These calculated values have been blurred a little, so none is exact

Zr replacing a Hf atom paired with a H interstitial in monoclinic HfO2 was studied in approximate HSE06, where its E(+1/-1) − E_VBM equals 3.7 eV.